A fitted model's guesses for possibly hypothetical materials:

1L ZrS₂/CoSi₂(110); ML-r2SCAN+rVV10 with HSE06 band edges (remark: this method failed a lab check); n-type barrier height: 0.43 eV
Cu2CoGeSe4 (I-42m); ML-GW (G0W0@r2SCAN); estimated bandgap: 0.67 eV